Neural-network predictions for real and hypothetical materials (not calculations)

Task: estimate the ML-r²SCAN result for Ir3Ni (Pm-3m).
Answer: transport spin polarisation -10 %